# Surrogate-model predictions for possibly hypothetical materials

ML-DFT-HSE06 run on CdGaSbSe (space group R3m), Tl dopant on a Cd site (remark: further charges may be stable) finished: trap level E_t − E_v (0/-1) = 0.6 eV
ML-DFT-r2SCAN run on Y3Be13Ag2 (space group P1) finished: bulk elastic modulus = 96 GPa
ML-r2SCAN with HSE06 band edges run on V3Ir contact to O-terminated diamond(100) (remark: this method failed a lab check) finished: n-type barrier height = 3.1 eV
ML-r2SCAN+U run on BaFe2(SO3)4 (space group P2/c) finished: ΔH_f = -1.7 eV per atom